{"formula": "NaNbO3/Sr0.5Pb0.5TiO3 on K0.5Ag0.5TaO3(001)", "xc": "an ML model of a dielectric-dependent hybrid + SOC", "remark": "this method failed a lab check", "conduction band discontinuity ΔE_c (positive if higher in Sr0.5Pb0.5TiO3) [eV]": 0.33}
{"formula": "NaTaO3/Ba0.5Sr0.5Ti0.25Ge0.75O3 heterojunction, pseudomorphic on PbZr0.25Ge0.75O3(001)", "xc": "an ML model of a dielectric-dependent hybrid + SOC", "remark": "this method failed a lab check", "conduction band discontinuity ΔE_c (positive if higher in Ba0.5Sr0.5Ti0.25Ge0.75O3) [eV]": -0.23}
{"formula": "PbZrO3/LaAl0.25Ga0.75O3 heterojunction, pseudomorphic on KTa0.75Nb0.25O3(001)", "xc": "an ML model of a dielectric-dependent hybrid + SOC", "remark": "this method failed a lab check", "conduction band discontinuity ΔE_c (positive if higher in LaAl0.25Ga0.75O3) [eV]": 1.62}
{"formula": "β-Al0.25In0.25Ga1.5O3/β-(Al0.25Ga0.75)2O3 heterojunction, pseudomorphic on β-In0.5Ga1.5O3(010)", "xc": "an ML model of a dielectric-dependent hybrid + SOC", "remark": "this method failed a lab check", "conduction band discontinuity ΔE_c (positive if higher in β-Al0.5Ga1.5O3) [eV]": 0.37}
{"formula": "PbZrO3/KNb0.75Sb0.25O3 heterojunction, pseudomorphic on La0.5Bi0.5In0.5Y0.5O3(001)", "xc": "an ML model of a dielectric-dependent hybrid + SOC", "remark": "this method failed a lab check", "conduction band discontinuity ΔE_c (positive if higher in KNb0.75Sb0.25O3) [eV]": -1.35}
{"formula": "Ba0.5Pb0.5Hf0.5Sn0.5O3/K0.5Ag0.5Nb0.75Sb0.25O3 heterojunction, pseudomorphic on K0.5Ag0.5TaO3(001)", "xc": "an ML model of a dielectric-dependent hybrid + SOC", "remark": "this method failed a lab check", "conduction band discontinuity ΔE_c (positive if higher in K0.5Ag0.5Nb0.75Sb0.25O3) [eV]": -1.66}
{"formula": "β-(In0.125Ga0.875)2O3/β-Al0.5In0.5GaO3 heterojunction, pseudomorphic on β-Al0.25Ga1.75O3(010)", "xc": "an ML model of a dielectric-dependent hybrid + SOC", "remark": "this method failed a lab check", "conduction band discontinuity ΔE_c (positive if higher in β-Al0.5In0.5GaO3) [eV]": 0.11}
{"formula": "LaGa0.25Y0.75O3/KTaO3 on Sr0.5Pb0.5Zr0.5Ti0.5O3(001)", "xc": "an ML model of a dielectric-dependent hybrid + SOC", "remark": "this method failed a lab check", "conduction band discontinuity ΔE_c (positive if higher in KTaO3) [eV]": -2.81}
{"formula": "K0.5Na0.5TaO3/Sr0.5Pb0.5HfO3 heterojunction, pseudomorphic on LaScO3(001)", "xc": "an ML model of a dielectric-dependent hybrid + SOC", "remark": "this method failed a lab check", "conduction band discontinuity ΔE_c (positive if higher in Sr0.5Pb0.5HfO3) [eV]": 1.25}
{"formula": "β-AlGaO3/β-(In0.125Ga0.875)2O3 heterojunction, pseudomorphic on β-Al1.5Ga0.5O3(010)", "xc": "an ML model of a dielectric-dependent hybrid + SOC", "remark": "this method failed a lab check", "conduction band discontinuity ΔE_c (positive if higher in β-In0.25Ga1.75O3) [eV]": -1.49}
{"formula": "β-Al1.25In0.25Ga0.5O3/β-AlIn0.25Ga0.75O3 heterojunction, pseudomorphic on β-Al0.75Ga1.25O3(−201)", "xc": "an ML model of a dielectric-dependent hybrid + SOC", "remark": "this method failed a lab check", "conduction band discontinuity ΔE_c (positive if higher in β-AlIn0.25Ga0.75O3) [eV]": -0.14}
{"formula": "β-(Al0.75In0.25)2O3/β-(Al0.625Ga0.375)2O3 heterojunction, pseudomorphic on β-Al1.5Ga0.5O3(−201)", "xc": "an ML model of a dielectric-dependent hybrid + SOC", "remark": "this method failed a lab check", "conduction band discontinuity ΔE_c (positive if higher in β-Al1.25Ga0.75O3) [eV]": 0.24}
{"formula": "KNbO3/La0.5Y0.5LuO3 on KTaO3(001)", "xc": "an ML model of a dielectric-dependent hybrid + SOC", "remark": "this method failed a lab check", "conduction band discontinuity ΔE_c (positive if higher in La0.5Y0.5LuO3) [eV]": 3.94}
{"formula": "β-Al0.25In0.5Ga1.25O3/β-Al1.5In0.25Ga0.25O3 heterojunction, pseudomorphic on β-Ga2O3(−201)", "xc": "an ML model of a dielectric-dependent hybrid + SOC", "remark": "this method failed a lab check", "conduction band discontinuity ΔE_c (positive if higher in β-Al1.5In0.25Ga0.25O3) [eV]": 1.03}
{"formula": "La0.5Y0.5Al0.25In0.75O3/KTaO3 on K0.5Na0.5Nb0.5Sb0.5O3(001)", "xc": "an ML model of a dielectric-dependent hybrid + SOC", "remark": "this method failed a lab check", "conduction band discontinuity ΔE_c (positive if higher in KTaO3) [eV]": -1.74}
{"formula": "β-Ga2O3/β-Al1.5In0.5O3 on β-AlGaO3(010)", "xc": "an ML model of a dielectric-dependent hybrid + SOC", "remark": "this method failed a lab check", "conduction band discontinuity ΔE_c (positive if higher in β-Al1.5In0.5O3) [eV]": 0.77}